ML-r2SCAN+rVV10 with HSE06 band edges gives Fm3̄m CaSe(100) on top of Fm3̄m LaP(100) a VBO (CaSe − LaP) of -1.3 eV. ML-r2SCAN+rVV10 with HSE06 band edges gives Pnma Ca₂SiO₄(100) on top of P4₂/mnm SnO₂(101) a VBO (Ca₂SiO₄ − SnO₂) of 0.2 eV. ML-r2SCAN+rVV10 with HSE06 band edges gives P4₂/nmc ZrO₂(001) on top of Fm3̄m K₂SiF₆(111) a VBO (ZrO₂ − K₂SiF₆) of 1.4 eV. ML-r2SCAN+rVV10 with HSE06 band edges predicts that Pnma LaYO3(001) on I4/mcm Ba3TiS5(001) has a VBO (LaYO₃ − Ba₃TiS₅) of -1.8 eV. ML-r2SCAN+rVV10 with HSE06 band edges gives Pnma CaZrO₃(001) on top of P3₂21 GeO₂(101̄0) a VBO (CaZrO₃ − GeO₂) of 1.0 eV. ML-r2SCAN+rVV10 with HSE06 band edges gives R3̄m Sb₂Te₂Se(0001) on top of P4₂/mnm TiO₂(110) a VBO (Sb₂Te₂Se − TiO₂) of 2.9 eV. ML-r2SCAN+rVV10 with HSE06 band edges predicts that Fm-3m NaBr(100) on Fm-3m Mg2Si(111) has a VBO (NaBr − Mg₂Si) of -4.2 eV. ML-r2SCAN+rVV10 with HSE06 band edges gives P4/nmm BiOCl(001) on top of I4₁/a AgTcO₄(001) a VBO (BiOCl − AgTcO₄) of -0.8 eV. ML-r2SCAN+rVV10 with HSE06 band edges gives I4̄2m Cu₂CdSnTe₄(101) on top of Fm3̄m MgSe(100), fit 2 a VBO (Cu₂CdSnTe₄ − MgSe) of 0.9 eV. ML-r2SCAN+rVV10 with HSE06 band edges gives Pnma Rb₂ZnCl₄(011) on top of R3m GeTe(112̄0), fit 2 a VBO (Rb₂ZnCl₄ − GeTe) of -3.2 eV. ML-r2SCAN+rVV10 with HSE06 band edges gives P4/nmm LaOF(100) on Pm-3m Mg3NF3(100) a VBO (LaOF − Mg₃NF₃) of -1.1 eV. ML-r2SCAN+rVV10 with HSE06 band edges predicts that C2/m HgCdO₂(010) on top of P4₂/mnm TiO₂(100), fit 2 has a VBO (HgCdO₂ − TiO₂) of 0.5 eV. ML-r2SCAN+rVV10 with HSE06 band edges gives P-31m CdAs2O6(10-11) on R-3m KHoS2(0001) (remark: 4f levels left out) a VBO (CdAs₂O₆ − KHoS₂) of -4.0 eV. ML-r2SCAN+rVV10 with HSE06 band edges predicts that P6₃mc GaN(0001)A on top of R3̄ ZnTiO₃(0001) has a VBO (GaN − ZnTiO₃) of 1.4 eV. ML-r2SCAN+rVV10 with HSE06 band edges gives F4̄3m BAs(100) on top of P31c Si₃N₄(101̄0) a VBO (BAs − Si₃N₄) of 2.4 eV. ML-r2SCAN+rVV10 with HSE06 band edges gives P-4m2 Ga2AsP(001) [zincblende (100)] on Fd-3m MgIn2S4(100) a VBO (Ga₂AsP − MgIn₂S₄) of 1.7 eV. ML-r2SCAN+rVV10 with HSE06 band edges gives Fm3̄m Cs₂TeBr₆(111) on top of P6₃mc CdSe(101̄0) a VBO (Cs₂TeBr₆ − CdSe) of -1.0 eV. ML-r2SCAN+rVV10 with HSE06 band edges predicts that P4₂/mnm NiF₂(100) on top of I4̄2d CuAlS₂(101) has a VBO (NiF₂ − CuAlS₂) of -3.1 eV. ML-r2SCAN+rVV10 with HSE06 band edges predicts that P4/nmm BiOCl(001) on top of Fm3̄m LiI(100) has a VBO (BiOCl − LiI) of -2.3 eV. ML-r2SCAN+rVV10 with HSE06 band edges gives Pnma NaMgF₃(101) on top of Fm3̄m LiBr(110), fit 2 a VBO (NaMgF₃ − LiBr) of -3.6 eV. ML-r2SCAN+rVV10 with HSE06 band edges predicts that I4̄2m Cu₂ZnGeS₄(001) on top of Fm3̄m CaO(100) has a VBO (Cu₂ZnGeS₄ − CaO) of 1.3 eV. ML-r2SCAN+rVV10 with HSE06 band edges predicts that Pm3̄m CsAu(110) on top of C2/m MgV₂O₆(201) has a VBO (CsAu − MgV₂O₆) of 3.7 eV. ML-r2SCAN+rVV10 with HSE06 band edges gives Fm3̄m LiI(111) on top of P4₂/nmc HfO₂(101) a VBO (LiI − HfO₂) of 2.4 eV. ML-r2SCAN+rVV10 with HSE06 band edges predicts that F-43m ZnTe(110) on P4mm BaTiO3(100) has a VBO (ZnTe − BaTiO₃) of 2.4 eV.